Machine-learning estimates, not calculations

| compound | symmetry | case | method | remark | result |
|---|---|---|---|---|---|
| hexagonal La$_{2}$O$_{3}$ | P-3m1, #164 | (Be$_\text{i}$ + Al$_\text{La}$) complex | estimated HSE06 | shallow levels aren't counted | charge-state transition level (2+/0) referenced to the VBM 4.05 eV |
| rhombohedral AlLaO$_{3}$ | - | (Zr$_\text{La}$ + Ta$_\text{Al}$) complex | ML-estimated HSE06 | shallow levels aren't counted | charge-state transition level (2+/+) referenced to the VBM 4.4 eV |